monoclinic C₁₇H₁₇N₃O₂S (space group P2₁) by ML-HSE06 -> estimated E_g 3.84 eV
FrNa2Cd4GaF14 (space group P21) by ML-HSE06 -> estimated E_g 5.61 eV
triclinic LaGeNbSe₅ (space group P1) by ML-HSE06 -> estimated E_g 0.47 eV
monoclinic Ag₄In₄(SeO₄)(SO₄)₇ (space group Cm) by ML-HSE06 -> estimated E_g 3.68 eV
orthorhombic C₄H₄CuN₄O₆ (space group Pmna) by ML-HSE06 -> estimated E_g 3.83 eV
rhombohedral GdH₂Cl (space group R-3m) by ML-HSE06 -> estimated E_g 2.61 eV
rhombohedral NaMg₂AtO₆ (space group R3) by ML-HSE06 -> estimated E_g 2.84 eV
monoclinic C₁₁H₁₀CuN₄O₅ (space group C2/m) by ML-HSE06 -> estimated E_g 3.79 eV